Rough figures, taken from calculations and perturbed at random

| Formula | System | Theory | Remark | Complex binding energy (positive = bound) for (C_O-N_O)••••• from C_O•••• + N_O• [eV] |
|---|---|---|---|---|
| cubic indium oxide | complex of C substituting for O and N substituting for O | approximate hybrid DFT (HSE06) | C_O–N_O(+5) may not be converged; the host may rearrange around C_O(+4) | 2.89 |